Machine-learning estimates, not calculations

We ran ML-estimated HSE06 on an arsenic–fluorine defect pair (As_In–F_P) in ZB InP and found that its binding energy (positive if they attract) (Fermi level at mid-gap) is 1.28 eV.

When a copper–potassium defect pair (Cu_i–K_i) in α-quartz SiO2 is calculated with ML-HSE06, the binding energy (positive if they attract) (between neutral defects) is 4.17 eV.

We ran estimated HSE06 on a fluorine–magnesium defect pair (F_N–Mg_Si) in sinoite (Si2N2O) and found that its binding energy (positive if they attract) (F_N(+2) + Mg_Si(-2) → F_N–Mg_Si(0)) is 4.05 eV.

We ran ML-predicted HSE06 on a cadmium–nitrogen defect pair (Cd_Al–N_O) in corundum (Al2O3) and found that its binding energy (positive if they attract) (Cd_Al(0) + N_O(+3) → Cd_Al–N_O(+3)) is 2.06 eV.

We ran estimated HSE06 on a silicon–strontium defect pair (Si_C–Sr_Si) in 4H-SiC and found that its binding energy (positive if they attract) (Fermi level at the conduction band's bottom) is -0.13 eV.

We ran ML-predicted HSE06 on Cd on Ga's site next to La on Ga's site in zinc-blende GaAs (space group F-43m) and found that its binding energy (positive if they attract) (between neutral defects) is 0.11 eV.

When a tantalum–titanium defect pair (Ta_Hf–Ti_Hf) in HfO2 (space group Pca21, #29) is calculated with ML-HSE06, the binding energy (positive if they attract) (Fermi level at the host's own trapped hole's level) is -0.09 eV.

When a pair made of interstitial silicon and a vanadium interstitial in β-Si3N4 is calculated with ML-HSE06, the binding energy (positive if they attract) (Si_i(0) + vanadium_i(+1) → Si_i–vanadium_i(+1)) is 2.19 eV.

We ran ML-HSE06 on F on O's site next to Ga on La's site in hexagonal La2O3 (space group P-3m1) and found that its binding energy (positive if they attract) (Fermi level at the conduction band's bottom) is 0.17 eV.

When a beryllium–hydrogen defect pair (Be_Zr–H_i) in baddeleyite (ZrO2) is calculated with ML-predicted HSE06, the binding energy (positive if they attract) (between neutral defects) is 4.63 eV.

When a tantalum–sodium defect pair (Ta_Sn–Na_i) in rutile SnO2 (space group P42/mnm, #136) is calculated with ML-predicted HSE06, the binding energy (positive if they attract) (Fermi level at the valence band's top) is -0.28 eV.

We ran ML-estimated HSE06 on Mg on Hf's site next to Mo on Hf's site in HfSiO4 (space group I41/amd) and found that its binding energy (positive if they attract) (Mg_Hf(-2) + Mo_Hf(+1) → Mg_Hf–Mo_Hf(-1)) is 0.7 eV.

We ran ML-estimated HSE06 on a carbon–tungsten defect pair (C_Ca–W_Ca) in fluorite CaF2 and found that its binding energy (positive if they attract) (between neutral defects) is 2.29 eV.

When Be on Mo's site next to interstitial vanadium (V, which isn't a vacancy) in 2H-MoS2 (space group P63/mmc) is calculated with surrogate HSE06, the binding energy (positive if they attract) (Be_Mo(-2) + vanadium_i(+2) → Be_Mo–vanadium_i(0)) is 2.47 eV.

We ran surrogate HSE06 on a selenium–cobalt defect pair (Se_Si–Co_i) in diamond cubic Si (space group Fd-3m, #227) and found that its binding energy (positive if they attract) (Se_Si(0) + Co_i(0) → Se_Si–Co_i(0)) is 0.63 eV.

When a chlorine–scandium defect pair (Cl_O–Sc_Ga) in β-Ga2O3 is calculated with surrogate HSE06, the binding energy (positive if they attract) (between neutral defects) is -0.13 eV.

We ran estimated HSE06 on an arsenic–zinc defect pair (As_N–Zn_Al) in wurtzite AlN and found that its binding energy (positive if they attract) (As_N(+3) + Zn_Al(0) → As_N–Zn_Al(+3)) is 2.44 eV.

When a carbon–chlorine defect pair (C_N–Cl_N) in hexagonal GaN is calculated with ML-HSE06, the binding energy (positive if they attract) (Fermi level at the valence band's top) is -0.12 eV.

When a silver–lithium defect pair (Ag_Hf–Li_Hf) in HfZrO4 (space group Pc, #7) (chemically ordered alloy) is calculated with surrogate HSE06, the binding energy (positive if they attract) (Ag_Hf(-2) + Li_Hf(-3) → Ag_Hf–Li_Hf(-5)) is -0.33 eV.

When an arsenic–germanium defect pair (As_Ge–Ge_i) in α-Ge is calculated with ML-HSE06, the binding energy (positive if they attract) (between neutral defects) is 0.52 eV.

When a rhenium–zinc defect pair (Re_Be–Zn_Be) in wurtzite BeO is calculated with ML-estimated HSE06, the binding energy (positive if they attract) (Re_Be(-1) + Zn_Be(-2) → Re_Be–Zn_Be(-3)) is 0.56 eV.

We ran surrogate HSE06 on a sulfur–silicon defect pair (S_O–Si_Sc) in C-type Sc2O3 and found that its binding energy (positive if they attract) (between neutral defects) is 1.08 eV.

We ran ML-predicted HSE06 on a titanium–hydrogen defect pair (Ti_Cu–H_i) in cuprite (Cu2O) and found that its binding energy (positive if they attract) (Ti_Cu(+1) + H_i(-1) → Ti_Cu–H_i(0)) is 1.08 eV.

We ran ML-HSE06 on a magnesium–vacancy defect pair (Mg_B–v_N) in h-BN and found that its binding energy (positive if they attract) (Mg_B(-1) + v_N(0) → Mg_B–v_N(-1)) is 3.5 eV.

We ran ML-HSE06 on a molybdenum–hydrogen defect pair (Mo_In–H_i) in bixbyite In2O3 and found that its binding energy (positive if they attract) (Fermi level at the conduction band's bottom) is -0.28 eV.

We ran ML-HSE06 on a beryllium–hydrogen defect pair (Be_Ti–H_i) in anatase TiO2 and found that its binding energy (positive if they attract) (Fermi level at the conduction band's bottom) is 0.67 eV.

We ran ML-HSE06 on a manganese–hydrogen defect pair (Mn_Ga–H_i) in zinc-blende GaP and found that its binding energy (positive if they attract) (Mn_Ga(-1) + H_i(0) → Mn_Ga–H_i(-1)) is 1.03 eV.

When an indium–sulfur defect pair (In_Zn–S_Se) in zinc-blende ZnSe is calculated with ML-predicted HSE06, the binding energy (positive if they attract) (In_Zn(+1) + S_Se(0) → In_Zn–S_Se(+1)) is 0.11 eV.

We ran ML-HSE06 on an arsenic–bismuth defect pair (As_C–Bi_C) in diamond (C) and found that its binding energy (positive if they attract) (As_C(+1) + Bi_C(+1) → As_C–Bi_C(+2)) is -3.13 eV.

When a phosphorus–copper defect pair (P_O–Cu_i) in zircon-type ZrSiO4 is calculated with ML-estimated HSE06, the binding energy (positive if they attract) (P_O(+1) + Cu_i(+1) → P_O–Cu_i(+2)) is 0.62 eV.

When a carbon–hydrogen defect pair (C_W–H_i) in 2H-WS2 is calculated with surrogate HSE06, the binding energy (positive if they attract) (Fermi level at mid-gap) is 2.64 eV.

We ran ML-predicted HSE06 on a chlorine–fluorine defect pair (Cl_Sb–F_i) in GaSb-I and found that its binding energy (positive if they attract) (Fermi level at the valence band's top) is 0.85 eV.